Estimates, from a fitted model

Columns: ML-estimated energy gap [eV]; ML-estimated bulk modulus B [GPa]; ML-estimated Debye temperature [K]; ML-estimated highest phonon frequency [cm⁻¹]; ML-estimated volume per atom [Å³]
Gd4Ga0.8In0.2SbS9: 2.3, 65, 265, 385, 22.3
Cu0.5GePb1.75Se0.01S3.99: 1.5, 38.8, 205, 431, 23.6
Tb3BrO4: 5.1, 97, 318, 588, 17.09
RbBiSnSe3: 1.1, 21.2, 151, 215, 32.3
Sr2AlVO6: 2.4, 165, 591, 804, 11.15
Cs2AgBiBr5.82I0.18: 2.2, 23.3, 136, 178, 36.5
Cs3Bi0.76Sb1.24Br9: 2.4, 13.8, 127, 208, 38.4
Cr0.4Se4V4.6: 0.06, 87, 330, 309, 16.68
CsFeMnSe2: 1.5, 26.5, 177, 271, 26.3
Zn0.02Cu1.9O0.96N0.12: 2.4, 100, 221, 737, 13.15
MnS0.3Se0.7: 2.9, 50, 225, 290, 23.1
Yb4Sn(SO)4: 2.0, 106, 299, 509, 16.93
Hg0.3Zn0.7Te: 1.2, 46.8, 188, 188, 29.4
Ga1.2Cu0.3Se2.7: 1.5, 42.5, 229, 282, 24.1
NaAg3TiTe4: 1.3, 25.4, 132, 260, 29.8
NaAs0.91Sb0.09S2: 2.2, 21.0, 232, 388, 23.4